Machine-learning estimates, not calculations

With ML-estimated r²SCAN+rVV10, we obtain for Im-3m W(110) on a Pnma Cr3C(010) substrate a W_sep of 6.23 J m⁻². Calculations on Cmcm TaB(111) on an I4/mmm In(101) substrate with ML-estimated r²SCAN+rVV10 yield a W_sep of 2.34 J m⁻². Calculations on Fd-3m Si(110) on a Pbca ZnSb(100) substrate with ML-estimated r²SCAN+rVV10 yield a W_sep of 1.5 J m⁻². With ML-estimated r²SCAN+rVV10, we obtain for P6/mmm TiB2(0001) on a P-3m1 Sc2C(0001) substrate a W_sep of 5.06 J m⁻². With ML-estimated r²SCAN+rVV10, we obtain for Hf(0001)/TaSi2(0001) (C40 structure) (remark: this method has passed no lab check, and failed one on pairs that react) a W_sep of 4.51 J m⁻². With ML-estimated r²SCAN+rVV10, we obtain for F-43m AlAs(110) on a Pnma CaTiO3(001) substrate a W_sep of 1.66 J m⁻². Calculations on P63mc GaN(10-10) on a P63/mmc Na3Sb(10-10) substrate with ML-estimated r²SCAN+rVV10 yield a W_sep of 0.92 J m⁻². With ML-estimated r²SCAN+rVV10, we obtain for Pbcn FeAl3Si2(001) on a Pm-3m TmAu(111) substrate a W_sep of 2.96 J m⁻². With ML-estimated r²SCAN+rVV10, we obtain for P63/mmc Ho(10-10) on a P-3m1 Sc2C(0001) substrate a W_sep of 2.25 J m⁻². With ML-estimated r²SCAN+rVV10, we obtain for Immm Ti3B4(001) on a P4/mbm Hf3Si2(100) substrate a W_sep of 3.6 J m⁻². Calculations on Fm-3m Rh2P(110) on a P21/c LaTaO4(001) substrate with ML-estimated r²SCAN+rVV10 (remark: this method failed a lab check: work of separation) yield a W_sep of 1 J m⁻². With ML-estimated r²SCAN+rVV10, we obtain for Fm-3m Co2FeAl(110) on Pnma PrScO3(100) (remark: this method failed a lab check: work of separation) a W_sep of 1.76 J m⁻². With ML-estimated r²SCAN+rVV10, we obtain for Pm-3n Nb3Pt(100) on a R-3m NaHF2(01-12) substrate (remark: this method failed a lab check: work of separation) a W_sep of 1.03 J m⁻². With ML-estimated r²SCAN+rVV10, we obtain for P-421c Pd4S(100) on a Pm-3m ScPt(110) substrate a W_sep of 3.47 J m⁻². Calculations on Pnma Sr2Si(100) on a P2/c ScTaO4(010) substrate with ML-estimated r²SCAN+rVV10 yield a W_sep of 1.01 J m⁻². With ML-estimated r²SCAN+rVV10, we obtain for Pm-3m LiTl(100) on a P4/nmm HfSiS(001) substrate a W_sep of 1.08 J m⁻². With ML-estimated r²SCAN+rVV10, we obtain for Pnnm CuSe2(101) on P63cm GdInO3(10-10) (remark: this method failed a lab check: work of separation) a W_sep of 1.14 J m⁻². Calculations on I4/mmm ZrH2(101) on a Fm-3m Al(100) substrate with ML-estimated r²SCAN+rVV10 yield a W_sep of 2.15 J m⁻². Calculations on I4/m Nb4N5(001) on an I-42m V3S(110) substrate with ML-estimated r²SCAN+rVV10 yield a W_sep of 2.41 J m⁻². With ML-estimated r²SCAN+rVV10, we obtain for P63/mmc TiSe(10-10) on a R-3c Ga2O3(10-11) substrate (remark: this method failed a lab check: work of separation) a W_sep of 1.23 J m⁻². Calculations on P6/mmm LaZn5(0001) on Fm-3m K2S(111) with ML-estimated r²SCAN+rVV10 (remark: this method failed a lab check: work of separation) yield a W_sep of 0.75 J m⁻². With ML-estimated r²SCAN+rVV10, we obtain for Fddd TiGe2(010) on a Pnma IrGe(001) substrate a W_sep of 2.57 J m⁻². Calculations on Pnnm CuSe2(001) on a Pm-3m TiRu(100) substrate with ML-estimated r²SCAN+rVV10 yield a W_sep of 3.9 J m⁻². With ML-estimated r²SCAN+rVV10, we obtain for Fm-3m Ir(111) on a Pm-3m ScPt(110) substrate a W_sep of 4.12 J m⁻².